Estimated by a model fitted to DFT

{"formula": "diamond (C)", "case": "N interstitial adjacent to interstitial Ni", "xc": "ML-estimated HSE06", "Fermi-level-dependent binding energy at the conduction band's bottom [eV]": 1.47}
{"formula": "hexagonal carborundum (SiC)", "sg": "P6₃mc", "case": "interstitial vanadium diffusion, 4H, +1 charge state", "xc": "ML-predicted HSE06", "migration barrier [eV]": 3.2}
{"formula": "InGaZnO4", "sg": "P2/m", "case": "nearest-neighbour pair of Sn substituting for Zn and the Ga_i defect, an ordered alloy", "xc": "ML-predicted HSE06", "E_B (neutral) [eV]": 0.2}
{"formula": "baddeleyite (ZrO2)", "case": "Fe on Zr's site next to Sr on Zr's site", "xc": "ML-estimated HSE06", "remark": "shallow levels aren't counted", "E(-2/-3) − E_VBM [eV]": 1.93}
{"formula": "AlAs", "sg": "F-43m", "case": "interstitial P [-1], zinc-blende", "xc": "ML-predicted HSE06", "energy barrier for diffusion (excluding formation) [eV]": 0.98}
{"formula": "orthorhombic Si2N2O", "case": "Nb at a site normally held by Si paired with one Ca atom in place of a host Si atom at nearest-neighbour distance", "xc": "ML-estimated HSE06", "charge-neutral pair binding energy [eV]": 2.99}
{"formula": "beta-Ga2O3", "sg": "C2/m", "case": "Sc on Ga's site next to interstitial vanadium (V, which isn't a vacancy)", "xc": "estimated HSE06", "pair binding energy for (Sc_Ga–vanadiumᵢ)⁺³ formed from Sc_Ga⁰ + vanadiumᵢ⁺³ (energy released on pairing) [eV]": 0.04}
{"formula": "wurtzite ZnO", "case": "Ag on the Zn sublattice and the Ta_Zn substitutional defect on neighbouring sites", "xc": "estimated HSE06", "neutral complex dissociation energy [eV]": 2.16}